# Estimates from a network trained on simulations for known or invented materials (not first-principles results)

According to ML-r²SCAN+rVV10 with HSE06 band edges, a film of LaCu2(10-11) (P6/mmm) on Ba3In2O6(001) (I4/mmm) (remark: this method failed a lab check) has a Φ_Bn of -0.43 eV.
According to ML-r2SCAN, LiPt3P (space group P-62m) has a shear modulus μ of 47.0 GPa.
According to ML-r²SCAN+rVV10, K3Y3NpSe8 (space group R-3m) has a formation enthalpy of -1.96 eV atom⁻¹.
At the ML-r²SCAN+rVV10 level, a-InSnGeSe (atomic ratio In:Sn:Ge:Se = 16:8:8:68) (remark: a learned potential made the glass) shows a formation energy of -0.33 eV atom⁻¹.
According to ML-r²SCAN+rVV10 with HSE06 band edges, interstitial P in La2Mg3SiP6 (space group Pnma) (remark: further charges may be stable) has a (0/1-) level relative to the valence band maximum of 0.74 eV.
At the ML-r²SCAN+rVV10 level, a-La18.1Hf11.3B8.3O62.3 (remark: a learned potential made the glass) shows a formation energy of -3.56 eV atom⁻¹.
According to ML-r²SCAN+rVV10, C9H10ClNO3S (space group P-1) has a formation enthalpy of -0.27 eV atom⁻¹.
At the ML-r2SCAN level, the (010) surface of MnGa4Mo3Rh8 (space group Pmmn) shows a CO adsorption energy (r2SCAN) of -1.90 eV.
According to ML-HSE06, Ba2SrWO6 (space group I4/m) has an estimated electronic band gap of 4.46 eV.
At the ML-r2SCAN level, Ba3Al4Cu5Pd6 (space group P-62m) shows a formation enthalpy of -0.45 eV atom⁻¹.
According to ML-r2SCAN, aluminum containing dissolved selenium at 650 kelvin has a Gibbs free energy of grain boundary segregation of -0.89 eV.
At the ML-r2SCAN level, Zr5Cu4Zn (space group P4/mmm) shows a shear modulus μ of 37.5 GPa.